Estimated by a model fitted to DFT

compound, symmetry, case, theory, result
α-Al2O3, -, Mo on Al's site next to Mo on Al's site, surrogate HSE06, binding energy (positive if they attract) (Mo_Al(+1) + Mo_Al(+1) → Mo_Al–Mo_Al(+2)) -0.02 eV
HfZrO4, Pc, "F_O substitution next to phosphorus on the oxygen site, an ordered alloy", surrogate HSE06, complex binding energy with E_F at mid-gap 0.36 eV